Estimated by a model fitted to DFT

With surrogate HSE06 hybrid DFT, we obtain for a complex of a Cd-on-Hf substitution and a Nb-on-Hf substitution in baddeleyite-type HfO2 (remark: shallow levels aren't counted) a transition level above valence band (-2/-3) of 5 eV. Calculations on a complex of an As-on-Si substitution and a Ca-on-Si substitution in quartz (SiO2) in P3_221 with surrogate HSE06 hybrid DFT (remark: shallow levels aren't counted) yield a transition level above valence band (+1/0) of 1.57 eV. With surrogate HSE06 hybrid DFT, we obtain for B on Ga's site next to I on O's site in beta-Ga2O3 in C2/m (remark: shallow levels aren't counted) a transition level above valence band (+4/+3) of 0.34 eV. Calculations on a complex of a Mo-on-Ti substitution and a P-on-O substitution in antiferrodistortive SrTiO3 with estimated HSE06 hybrid DFT (remark: shallow levels aren't counted) yield a transition level above valence band (+5/+3) of 1.77 eV. Calculations on Be on Ga's site next to interstitial Ni in wurtzite GaN in P63mc with surrogate HSE06 hybrid DFT (remark: shallow levels aren't counted) yield a transition level above valence band (+1/0) of 1.62 eV. Calculations on a complex of a Sr-on-Al substitution and an interstitial H atom in θ-Al2O3 with ML-estimated HSE06 hybrid DFT (remark: shallow levels aren't counted) yield a transition level above valence band (+2/+1) of 0.28 eV. Calculations on a complex of a Li-on-Ga substitution and a Zn-on-Ga substitution in CuAu-type In0.5Ga0.5As (an ordered alloy) with ML-HSE06 hybrid DFT (remark: shallow levels aren't counted) yield a transition level above valence band (0/-1) of 0.09 eV. With ML-estimated HSE06 hybrid DFT, we obtain for a complex of a Sr-on-La substitution and an interstitial Cu atom in rhombohedral perovskite LaAlO3 (remark: shallow levels aren't counted) a transition level above valence band (+2/+1) of 0.71 eV. With estimated HSE06 hybrid DFT, we obtain for a complex of a La-on-Ga substitution and a W-on-In substitution in indium gallium zinc oxide InGaZnO4 in P2/m (an ordered alloy) (remark: shallow levels aren't counted) a transition level above valence band (+3/+2) of 2.07 eV. Calculations on Se on O's site next to interstitial H in bixbyite In2O3 in Ia-3 with ML-estimated HSE06 hybrid DFT (remark: shallow levels aren't counted) yield a transition level above valence band (+5/+3) of 0.41 eV. With ML-HSE06 hybrid DFT, we obtain for a complex of a substitutional Se atom and an interstitial vanadium atom in Si (remark: shallow levels aren't counted) a transition level above valence band (+1/0) of 0.97 eV. With surrogate HSE06 hybrid DFT, we obtain for In on Mg's site next to interstitial H in MgO in Fm-3m (remark: shallow levels aren't counted) a transition level above valence band (0/-1) of 6.5 eV. With ML-predicted HSE06 hybrid DFT, we obtain for Ga on Y's site next to Si on Y's site in cubic Y2O3 in Ia-3 (remark: shallow levels aren't counted) a transition level above valence band (+2/+1) of 0.8 eV. With ML-HSE06 hybrid DFT, we obtain for a complex of a Li-on-La substitution and an interstitial Fe atom in hexagonal La2O3 in P-3m1 (remark: shallow levels aren't counted) a transition level above valence band (0/-1) of 3.02 eV. With estimated HSE06 hybrid DFT, we obtain for a complex of a substitutional Mg atom and an interstitial F atom in cubic diamond (C) (remark: shallow levels aren't counted) a transition level above valence band (-2/-3) of 4.91 eV. Calculations on a complex of a Si-on-B substitution and a Zr-on-B substitution in cubic BAs with ML-estimated HSE06 hybrid DFT (remark: shallow levels aren't counted) yield a transition level above valence band (+2/+1) of 1.69 eV. Calculations on a complex of a Na-on-C substitution and an interstitial F atom in 4H-SiC with ML-HSE06 hybrid DFT (remark: shallow levels aren't counted) yield a transition level above valence band (-1/-2) of 2.14 eV. With ML-HSE06 hybrid DFT, we obtain for a complex of a N-on-O substitution and a W-on-Zr substitution in monoclinic ZrO2 (remark: shallow levels aren't counted) a transition level above valence band (+4/+1) of 1.24 eV. With estimated HSE06 hybrid DFT, we obtain for Fe on Si's site next to Zr on Si's site in Si2N2O in Cmc21 (remark: shallow levels aren't counted) a transition level above valence band (0/-1) of 1.34 eV. With surrogate HSE06 hybrid DFT, we obtain for a complex of a Ga-on-O substitution and a Hf-on-Zn substitution in zinc oxide ZnO (remark: shallow levels aren't counted) a transition level above valence band (+5/+3) of 0.33 eV. With ML-estimated HSE06 hybrid DFT, we obtain for a complex of a F-on-O substitution and a Fe-on-Sn substitution in α-SnO in P4/nmm (remark: shallow levels aren't counted) a transition level above valence band (+2/+1) of 0.05 eV. With estimated HSE06 hybrid DFT, we obtain for a complex of an As-on-N substitution and a Hf-on-Al substitution in aluminum nitride AlN (remark: shallow levels aren't counted) a transition level above valence band (+2/+1) of 0.74 eV. Calculations on Na on Mo's site next to a vacancy of Mo in 2H-MoS2 in P63/mmc with ML-HSE06 hybrid DFT (remark: shallow levels aren't counted) yield a transition level above valence band (-2/-3) of 1.17 eV. Calculations on a complex of a Zn-on-Ge substitution and an interstitial vanadium atom in zinc-blende Si0.5Ge0.5 (an ordered alloy) with estimated HSE06 hybrid DFT (remark: shallow levels aren't counted) yield a transition level above valence band (0/-1) of 0.92 eV. Calculations on a complex of an Al-on-Ce substitution and a Ga-on-O substitution in fluorite CeO2 with ML-estimated HSE06 hybrid DFT (remark: shallow levels aren't counted) yield a transition level above valence band (0/-1) of 2.73 eV. Calculations on a complex of a N-on-O substitution and a Se-on-O substitution in wurtzite BeO in P6_3mc with estimated HSE06 hybrid DFT (remark: shallow levels aren't counted) yield a transition level above valence band (+2/+1) of 1.25 eV.